All results below come from a machine-learned surrogate that estimates what the named method would give; none is a calculation or measurement. Some random noise has been added.

Based on ML-predicted r2SCAN, the segregation energy (energy change on moving the dopant from inside the semiconductor to its most stable interface site) for P on the Ge sublattice where SrSi meets Ge(001) (remark: an idealized interface) is estimated at -1.67 eV.
The entry for Ta(110) on AlN(11-20) (wurtzite structure) with Al at a coverage of 0.73 ML trapped beneath the film (remark: this method failed its lab check) records the ML-predicted r2SCAN+rVV10 work of separation (relaxed, with the impurity staying on whichever surface gives the lower energy) as 2.57 J/m².
In the ML-predicted r2SCAN description of Mo3Ge on Si(001) with Bi at a site normally held by Si at the interface (remark: an idealized interface), the interfacial dopant segregation energy is -1.5 eV.
What does ML-predicted HSE06 give for the defect-pair binding energy of the Br-on-O substitution immediately neighbouring a vacancy on the Hf sublattice in polar orthorhombic HfO2 (remark: all defects neutral)? 7.09 eV.
With ML-predicted HSE06, the total neutral-cluster binding energy for the vacancy-dopant cluster BZn3V in Ge (Fd-3m) is 2.6 eV.
For the binding energy (separated minus paired, all defects neutral) for the Br-on-O substitution adjacent to an extra Fe atom between lattice sites in Al2O3 (C2/m), the ML-predicted HSE06 value is about -0.8 eV.
When Se at a site normally held by Si in the interfacial region of amorphous Sc2O3/Si3Ge(001) (remark: an idealized interface; a learned potential made the glass) is treated with ML-predicted r2SCAN, the bulk-to-interface transfer energy (dopant energy at the best interface site minus that in the semiconductor) is -1.6 eV.
The ML-predicted r2SCAN number for the relaxed work of separation (impurity left on the energetically preferred surface) of Ag(111) in contact with MnP-type NiGe(111) across an interface containing Mg at a dose of 1.3e15 cm^-2 (remark: not checked against measurements) is 1.73 J/m².
